Surrogate-model predictions

{"compound": "V2AlC(10-10) deposited on BaPdS2(010)", "method": "ML-r²SCAN+rVV10", "remark": "this method failed a lab check: work of separation", "work of separation [J/m²]": 1.1}